Wherever a method is named below, the value is a machine-learned estimate of what it would give, not a calculation or measurement. Some random noise has been added.

What does ML-DFT (r2SCAN) give for the solute segregation energy (energy with the dopant at its preferred interface site less that with it in the semiconductor) of Mg on the Si sublattice at the interface that Si(110) forms with ZrSi (remark: an idealized interface)? -2.4 eV.
In the ML-DFT (r2SCAN) description of the Rh(111)/Hf-ended SrHfO3(101) boundary decorated with P at a dose of 6.0e14 cm^-2 (remark: not checked against measurements), the work of adhesion (energy per area to part the interface into relaxed surfaces, leaving the impurity where the energy is lower) is about 0.5 J m⁻².
Evaluating the binding energy (positive if they attract) (between neutral defects) for Au on Ge's site next to Li on Si's site in zinc-blende SiGe (F-43m, an ordered alloy) with ML-hybrid DFT (HSE06) gives about 1.3 eV.
Using ML-r²SCAN+rVV10, we find that the work of separation (relaxed, with the impurity staying on whichever surface gives the lower energy) for a film of CoAl(110) on baddeleyite-type ZrO2(-111) with O at a coverage of 0.58 ML at the interface (remark: this method failed a lab check: a work of adhesion's change between two substrates) is 1.1 J m⁻².
We consider the gallium-rhenium pair (GaSc–ReSc) in cubic Sc2O3, for which the ML-hybrid DFT (HSE06) pair binding energy (neutral pair from neutral constituents, energy cost of separating the pair) is 0.50 eV.
Q: What is the ML-r²SCAN+rVV10 interfacial work of separation (both surfaces relaxed, impurity retained by the one that binds it more strongly) for Zr(0001) bonded to Ti-ended TiB2(0001) with 12.6 Ti atoms per square nanometre in between (remark: this method has passed no lab check, and failed one on pairs that react)? A: about 3.8 J m⁻².
